Provenance: each value below was estimated by a machine-learned model emulating the named method, and none was calculated or measured. Some random noise has been added.

The estimated r2SCAN prediction for the relaxed work of separation (impurity left on the energetically preferred surface) of the iridium(001)/yttrium oxide (110) stack with zirconium at 5.1 atoms per nm² between the layers (remark: not checked against measurements) is about 2.49 J m⁻².
Using estimated r2SCAN+rVV10, we find that the relaxed separation work (lower of the values for leaving the impurity on the film or on the substrate) for silver(001) on tetragonal zirconia-structured zirconia(001) with 0.12 ML of chlorine where the two meet (remark: this method failed a lab check: a work of adhesion's change between two substrates) is 0.7 J m⁻².
The estimated HSE06 functional places the E_bind (energy cost of separating the pair) for neutral pair from neutral constituents for Sb on In's site next to interstitial Mo in zinc-blende InP (F-43m) at about 1.20 eV.
The estimated HSE06 number for the pair binding strength (energy by which the neutral pair lies below its separate neutral constituents) of an extra oxygen atom on the monolayer immediately neighbouring one fluorine atom adsorbed on the sheet in tungsten disulfide monolayer is 1.1 eV.
Density functional theory with estimated r2SCAN puts the relaxed adhesion energy (work per area to split the interface, minimized over which surface keeps the impurity) for the cadmium(0001)/B-ended hafnium diboride (0001) boundary decorated with sulfur impurities at 1.2e15 cm⁻² (remark: not checked against measurements) at 0.57 J m⁻².
With exchange and correlation described by estimated r2SCAN, the dopant segregation energy (positive if the dopant prefers the semiconductor interior to every interface site) for the nitrogen interstitial at the SiGe(001) face beneath a layer of cobalt monosilicide (FeSi type) (remark: an idealized interface) is -2.0 eV.
In this work, the binding energy of the complex (positive means attraction) for neutral defects for interstitial Cr next to interstitial Ti in diamond cubic Si (Fd-3m) at the estimated HSE06 level is 1.1 eV.
For tungsten dioxide (111) covered first with titanium impurities at 9.1e14 cm⁻² and then with tungsten(110) (remark: not checked against measurements), the estimated r2SCAN relaxed interfacial work of separation is about 3.0 J m⁻².
